Estimates from a network trained on simulations (not calculations):

Q: What does ML-r2SCAN give for a single Cu ↔ Pd site swap in Pd5Cu [P6/mmm] (charge: 0)?
A: The energy required to interchange two atoms on nearby lattice sites is 0.10 eV.